Machine-learning estimates, not calculations

Q: What does ML-estimated HSE06 give for P at a Ga site beside a Fe atom occupying a Zn site in InGaZnO4 (space group P2/m) (an ordered alloy)?
A: The stabilization energy of the pair in Fe_Zn(0) + P_Ga(+2) → Fe_Zn–P_Ga(+2) is 0.15 eV.

Task: estimate the ML-predicted HSE06 result for substitutional titanium on the zirconium sublattice beside arsenic replacing a zirconium atom in monoclinic ZrO2 (space group P21/c).
Answer: binding energy (positive if they attract) (As_Zr(-1) + Ti_Zr(-1) → As_Zr–Ti_Zr(-2)) 0.03 eV